ML estimates for materials that may not exist (not calculations).

Mg2TiVZn7 (space group R-3m), (10-14) surface / ML-r²SCAN / electron work function: 4.00 eV
orthorhombic Y₂Rb₄IBrF₁₂ (space group Cmcm) / ML-r²SCAN+U / effective mass of a hole (m*h): 12.0 mₑ
Dy2Cu(CO4)2(SeO3)2 (space group P-1) / ML-r²SCAN and HSE06 / static dielectric constant: 7.3
BiCuS2 (space group C2/m) / ML-r²SCAN / effective mass of a hole (m*h): 0.95 mₑ
tetragonal Ga₂Co₂Mg (space group P4/mbm) / ML-r²SCAN / Drude plasma frequency: 1.95 eV
amorphous La48Hf31Lu21 oxide / ML-r²SCAN+rVV10 (remark: a learned potential made the glass) / Young modulus: 101 GPa
V(110)/single-layer Bi₂Se₃ contact / ML-r²SCAN+rVV10 with HSE06 band edges (remark: this method failed a lab check) / barrier height ΦBn: -0.40 eV
film of tetragonal SnO₂(110) on monoclinic ScAl₃N₄(010) [wurtzite (11-20)] / ML-r²SCAN+rVV10 with HSE06 band edges / valence-band edge of SnO₂ above that of ScAl₃N₄: -1.25 eV
cubic B₂Pd₂O₇ (space group Fd3̄m), T = 300 K / ML-r²SCAN / isotopically pure lattice thermal conductivity: 28.9 W/m·K
tetragonal AlYPd₂(001) (space group P4/mmm) / ML-r²SCAN / electron work function: 2.60 eV
CuAuIn2S4 (space group Fmm2), Eu on In's site / ML-r²SCAN with HSE06 band edges (remark: further charges may be stable) / (+/0) defect level above the top of the valence band: 0.40 eV
orthorhombic Ni₂YLaSi₄ (space group Amm2) / ML-r²SCAN / shear modulus: 71 GPa
V3Zn2CdBr3O9 (space group Pc) / ML-r²SCAN+rVV10, without spin-orbit coupling, over all directions / electron band mass: 8.5 mₑ
BaGeTeO6 (space group P312), N on O's site / ML-HSE (remark: further charges may be stable) / (0/-) defect level above the top of the valence band: 3.01 eV
Si with an amorphous Mg₀.₇Ta₀.₃O₁.₄₅ overlayer / ML-r²SCAN with hybrid band edges (remark: a learned potential made the glass; this method failed a lab check) / conduction-band edge of Mg₀.₇Ta₀.₃O₁.₄₅ above that of Si: 1.46 eV
Ga27P26N (space group P1), interstitial N, in the growth that favours it most / ML-r²SCAN with HSE06 band edges (remark: further charges may be stable) / formation energy with the Fermi level at midgap: 2.79 eV
crystalline NbTa on amorphous Al2O3 with 4.5 O/nm² between them / ML-r²SCAN (remark: a learned potential made the glass) / unrelaxed work of adhesion: 2.19 J/m2
R3c BaB2O4(11-20) on Fm-3m LaN(100) / ML-r²SCAN+rVV10 (remark: this method failed a lab check) / work of separation: 0.85 J/m2
monoclinic MnMg₂S₃(010) (space group Cc), from the bulk band edges / ML-r²SCAN+rVV10 / ionization energy: 6.35 eV
trigonal PaBa₂Na₃S₆ (space group P3m1) / ML-r²SCAN+rVV10 / estimated energy gap: 2.16 eV
cubic NbTiRaNaO₆ (space group F4̄3m) / ML-r²SCAN / static dielectric constant: 170
monoclinic SnGa₂O₃(121) (space group P2/m) / ML-r²SCAN+rVV10 / surface energy σ: 0.67 J/m2
monoclinic V₅Se₄(100) (space group C2/m) / ML-r²SCAN / surface energy σ: 0.51 J/m2
cubic CuFeSrSi (space group I4̄3m) / ML-r²SCAN / Drude plasma frequency: 1.95 eV
orthorhombic ZnB₂O₄ (zinc metaborate) (space group Pna2₁) / ML-r²SCAN / ε∞ (r2SCAN): 3.19
Y2Mn2O7 (space group Fd-3m), (111) surface, from the bulk band edges / ML-r²SCAN+U / ionization energy: 6.41 eV
monoclinic ZnCaMg₂ (space group P2/m) / ML-r²SCAN / formation enthalpy: -0.13 eV per atom
monoclinic Sr₂HfPb₄TeS₁₃ (space group P2₁), temperature: 300 / ML-r²SCAN / isotope-pure κph at room temperature, averaged over directions (BTE, r2SCAN): 0.53 W/m·K
trigonal CeH₂Cl (space group P3̄m1) / ML-r²SCAN+rVV10 / effective mass of a hole (m*h): 12.7 mₑ
cubic La₄P₃ (space group I4̄3d) / ML-r²SCAN+rVV10 / bulk modulus: 72 GPa
β-AlIn0.5Ga0.5O3/β-Al1.5In0.25Ga0.25O3 on β-Al0.25In0.25Ga1.5O3(−201) / an ML model of a dielectric-dependent hybrid+SOC (remark: this method failed a lab check) / conduction-band edge of β-Al₁.₅In₀.₂₅Ga₀.₂₅O₃ above that of β-AlIn₀.₅Ga₀.₅O₃: 0.63 eV
monoclinic ThCaRb₂Se₄ (space group P2/m) / ML-r²SCAN+rVV10 / electron band mass: 0.75 mₑ